Estimates, from a fitted model

For each compound: ML-estimated band gap [eV]; ML-estimated Debye temperature Θ_D [K]; ML-estimated melting point T_m [kelvin]; ML-estimated volume per atom V₀ [Å³]; ML-estimated bulk modulus [GPa]
La5Sb2O9Cl3 | 3.68 290 1600 18.2 69
Ga3Ag3Hg2Te8 | 0.76 160 970 30 39.0
tin(II) bromide iodide | 2.87 120 540 34 18.5
KZnBO3 | 4.12 360 1200 13.7 53
HgSe0.43S0.57 | 0.65 150 1000 26 56
Ca3Fe8Zn3Br2O17 | 1.85 410 1600 13.1 107
Ba3Bi4S9 | 1.21 210 1300 28 37.7
ZrS0.2Se1.8 | 1.07 220 1500 25 37.2
VPS | 0.38 570 1500 14.5 136
SbBi3Se4F6 | 1.54 180 810 21 36.5
CuBiSe2 | 0.67 180 920 24 49.9
Mo0.26W0.74S1.3Se0.7 | 1.88 260 1500 18.7 55
Ba2Y0.99Sc0.01GaTe5 | 1.07 180 1400 35 32.5
ordered FeS0.5Se0.5 (P63mc, no. 186) | 1.06 240 1300 18.1 45.1
CsSmSiSe4 | 2.66 170 1300 31 21.7
Cu0.4Ag3.6TeSe5 | 0.73 180 750 23 47.6